Estimated by a model fitted to DFT

Formula & Method & Remark & Work of separation [J/m²] \\
\hline
Fd-3m Bi2Ru2O7(100) on Fm-3m Cu(100) & estimated r2SCAN+rVV10 & - & 1.67 \\
Pm-3n W(111) on R-3m KYS2(0001) & estimated r2SCAN+rVV10 & this method failed a lab check: work of separation & 0.38 \\
PdCoO2(01-15)/KCl(100) interface & estimated r2SCAN+rVV10 & this method failed a lab check: work of separation & 0.57 \\
Mo2B(101)/Sr3V2O8(01-12) interface & estimated r2SCAN+rVV10 & this method failed a lab check: work of separation & 1.54 \\
TiAl3(001)/BiOF(001) interface & estimated r2SCAN+rVV10 & this method failed a lab check: work of separation & 1.53 \\
Cmcm YGe(111) on P-3m1 NiTe2(0001) & estimated r2SCAN+rVV10 & - & 1.1 \\
P42/mnm TaO2(110) on F-43m InP(111)A & estimated r2SCAN+rVV10 & this method failed a lab check: work of separation & 1.51 \\
SrGa4(112)/LaRh2(100) interface & estimated r2SCAN+rVV10 & - & 2.58 \\
GaAs(111)A/NaHoS2(0001) interface & estimated r2SCAN+rVV10 & - & 0.6 \\
Nb3Ge(111)/WTe2(001) interface & estimated r2SCAN+rVV10 & - & 1.72 \\
Ir3Si4(100)/δ-NbN(100) interface & estimated r2SCAN+rVV10 & - & 2.36 \\
Cmcm ScGe(111) on Cmcm YBO3(100) & estimated r2SCAN+rVV10 & this method failed a lab check: work of separation & 1.45 \\
PtTe2(0001)/ZrGe(001) interface & estimated r2SCAN+rVV10 & - & 1.3 \\
ZrB2(10-11)/PtCoO2(11-20) interface & estimated r2SCAN+rVV10 & - & 3.31 \\
Fm-3m HoS(100) on Pm-3m YMg(100) & estimated r2SCAN+rVV10 & - & 1.81 \\
Sr3SnO(100)/NaNO3(10-14) interface & estimated r2SCAN+rVV10 & this method failed a lab check: work of separation & 1.99 \\
RbF(100)/ZnSe(110) interface & estimated r2SCAN+rVV10 & - & 0.2 \\
I4/mmm TiGa3(112) on Pbcn BiVO4(010) & estimated r2SCAN+rVV10 & this method failed a lab check: work of separation & 1.34 \\
Mo2C(010)/Ac(111) interface & estimated r2SCAN+rVV10 & - & 3.37 \\
Re(0001) on top of Ta-ended TaN(0001) (tungsten carbide type) & estimated r2SCAN+rVV10 & this method has passed no lab check, and failed one on pairs that react & 6.22 \\
PtSb(10-10)/RbHoSe2(10-11) interface & estimated r2SCAN+rVV10 & this method failed a lab check: work of separation & 0.47 \\
Mo3Si(100)/Pd3Sn(100) interface & estimated r2SCAN+rVV10 & - & 4.33 \\
Sr3SiO(010)/Ba2OTe(001) interface & estimated r2SCAN+rVV10 & - & 0.67 \\
Au(111) on top of ilmenite-type MgTiO3(0001) & estimated r2SCAN+rVV10 & this method failed a lab check: a work of adhesion's change between two substrates & 0.76 \\
MoSi2(110)/AlP(110) interface & estimated r2SCAN+rVV10 & this method failed a lab check: work of separation & 1.67 \\
TaRu(111)/NbBO4(110) interface & estimated r2SCAN+rVV10 & this method failed a lab check: work of separation & 2.37 \\
P63/mmc Mg(0001) on R-3c GaF3(0001) & estimated r2SCAN+rVV10 & this method failed a lab check: work of separation & 2.07 \\
P42/mnm SnO2(110) on Ibam Ba2ZnAs2(010) & estimated r2SCAN+rVV10 & - & 1.3 \\
Fm-3m MnO(100) on I4/mmm Pr2O2Te(103) & estimated r2SCAN+rVV10 & - & 0.86 \\
AlGaN2(110) [wurtzite (10-10)]/Cu2HgSiS4(110) interface & estimated r2SCAN+rVV10 & - & 0.88 \\
Pm-3m LaZn(100) on Fdd2 Y3Ge5(011) & estimated r2SCAN+rVV10 & - & 2.33 \\
SrSnO3(001)/Co3O4(110) interface & estimated r2SCAN+rVV10 & - & 2.61 \\